These calculated values have been blurred a little, so none is exact

crystal & space group & system & functional & result \\
\hline
wurtzite GaN & - & Ge_Ga-N_i pair & approximate HSE06 & binding energy (positive if they attract) (between neutral defects) 1.86 eV \\
4H-SiC & P63mc & Cl_C-P_Si complex & approximate HSE06 & binding energy (attraction positive) for Cl_C(-1) + P_Si(+1) + e⁻ → Cl_C–P_Si(-1) 1.91 eV \\
HfO2 & Pca21 & Ta on Hf's site next to Zr on Hf's site & approximate HSE06 & Fermi-level-dependent binding energy at mid-gap 0.25 eV \\
zinc-blende BAs & - & first-neighbour pair formed by Be on the B sublattice and the C-on-As substitution & approximate HSE06 & binding energy (attraction positive) for Be_B(-1) + C_As(-1) → Be_B–C_As(-2) -0.15 eV \\
zinc-blende GaAs & F-43m & Si_As substitutional defect immediately neighbouring a single Si atom replacing As & approximate HSE06 & equilibrium binding energy at mid-gap -0.34 eV \\
wurtzite AlN & P63mc & Si at a site normally held by Al with the Hf_Al substitutional defect as its nearest neighbour & approximate HSE06 & binding energy (attraction positive) for Hf_Al(-1) + Si_Al(+1) + e⁻ → Hf_Al–Si_Al(-1) 1.98 eV \\
silicon & - & complex of a Zn_Si substitution and a Cu interstitial & approximate HSE06 & pair binding energy at total charge -1 1.4 eV \\